Provenance: each value below was estimated by a machine-learned model emulating the named method, and none was calculated or measured. Some random noise has been added.

Result for Ni at a site normally held by Ge with F on the Si sublattice as its nearest neighbour in SiGe, ordered as zinc blende (the real alloy is random) (remark: all defects neutral), estimated HSE06 level, defect-pair binding energy: 1.9 eV.
For a system consisting of In(101) on wurtzite-type ZnO(11-20) with 1.3e15 Ti atoms per square centimetre between them (remark: not checked against measurements), the estimated r2SCAN work of adhesion (energy per area to part the interface into relaxed surfaces, leaving the impurity where the energy is lower) is 0.83 J/m².
Going by estimated HSE06, the overall cluster binding energy (all species neutral, positive when more stable than the fully separated parts) for a vacancy with three Bi and one P on neighbouring lattice sites in Ge (Fd-3m) should be 6.1 eV.
Estimated r2SCAN film-substrate work of separation (including relaxation, with the impurity remaining on the surface where it is more stable) for the Sb(0001)-on-ruthenium diboride-type RuB2(110) interface carrying 6.8e14 atoms/cm² of Cl (remark: not checked against measurements): 0.2 J/m2.
